Compound & Method & Remark & Φ_m,eff [eV] \\
\hline
crystalline MoZn–Al2O3 interface & ML-r2SCAN & a learned potential made the glass; this method failed a lab check & 4.16 \\
In3Pt on amorphous Al2O3 & ML-r2SCAN & a learned potential made the glass; this method failed a lab check & 3.98 \\
Mo3Ag–SiO2 interface & ML-r2SCAN & a learned potential made the glass; this method failed a lab check & 3.92 \\
HfSi–ZrO2 interface, interfacial oxygen 2 nm⁻² & ML-r2SCAN & a learned potential made the glass; this method failed a lab check & 3.79 \\
Hf3In–Al2O3 interface & ML-r2SCAN & a learned potential made the glass; this method failed a lab check & 3.74 \\
Ir3Pt on amorphous Al2O3 & ML-r2SCAN & a learned potential made the glass; this method failed a lab check & 5.16 \\
Ni3Sb–Al2O3 interface & ML-r2SCAN & a learned potential made the glass; this method failed a lab check & 4.39 \\
IrSr–HfO2 interface, interfacial oxygen 4.5 nm⁻² & ML-r2SCAN & a learned potential made the glass; this method failed a lab check & 3.55 \\
Y3Ca–HfO2 interface & ML-r2SCAN & a learned potential made the glass; this method failed a lab check & 3.24 \\
Sc3Pt–HfO2 interface & ML-r2SCAN & a learned potential made the glass; this method failed a lab check & 3.34 \\
CoRu–SiO2 interface & ML-r2SCAN & a learned potential made the glass; this method failed a lab check & 4.39 \\
HfSc–SiO2 interface & ML-r2SCAN & a learned potential made the glass; this method failed a lab check & 3.39 \\
Nb3Tl–Al2O3 interface & ML-r2SCAN & a learned potential made the glass; this method failed a lab check & 4.02 \\
Re3La on amorphous Al2O3 & ML-r2SCAN & a learned potential made the glass; this method failed a lab check & 3.41 \\
largely disordered Pt3Re–HfO2 interface & ML-r2SCAN & a learned potential made the glass; this method failed a lab check & 4.97 \\
AgSc–ZrO2 interface, interfacial oxygen 4.5 nm⁻² & ML-r2SCAN & a learned potential made the glass; this method failed a lab check & 3.51 \\